Machine-learning estimates, not calculations

wurtzite AlN, nearest-neighbour configuration of Si substituting for Al and one Na atom in place of a host Al atom; surrogate HSE06; complex binding energy with E_F at mid-gap: 1.24 eV
wurtzite ZnO, Al_Zn-P_Zn complex; ML-estimated HSE06 (remark: shallow levels aren't counted); +4/+2 ionization level above the VBM: 1.34 eV
SiC, Ti interstitial with charge 0, 4H; surrogate r2SCAN; rate-limiting migration barrier: 2.64 eV
HfZrO4 (space group Pc), extra Be atom between lattice sites immediately neighbouring an empty Hf lattice site, an ordered alloy; surrogate HSE06; stabilization energy of the pair in v_Hf(0) + Be_i(+2) → v_Hf–Be_i(+2): 1.84 eV
wurtzite GaN (space group P63mc), La_Ga-Ni_i pair; surrogate HSE06; binding energy (attraction positive) for La_Ga(0) + Ni_i(+1) → La_Ga–Ni_i(+1): 0.25 eV
zinc-blende ZnS, extra, interstitial Co atom next to interstitial H; surrogate HSE06; binding energy (positive if they attract) (Co_i(+1) + H_i(+1) → Co_i–H_i(+2)): -0.18 eV
WS2, diffusing Pd interstitials with charge +2, bulk 2H; ML-estimated r2SCAN; activation energy for migration: 0.99 eV
zinc-blende SiGe, single Sn atom replacing Ge and the Ge monovacancy side by side, an ordered alloy; ML-HSE06; binding energy of the complex formed via Sn_Ge(0) + v_Ge(-2) → Sn_Ge–v_Ge(-2): 0.53 eV